Crystal; Symmetry; Theory; Remark; Result
melt-quenched amorphous Zr0.28Si0.27Te0.25Se0.2; -; ML-r²SCAN+rVV10; a learned potential made the glass; mean bond length 2.59 Å
In2Tl; Cmcm; ML-r2SCAN; -; elastic constant (C66) 5 GPa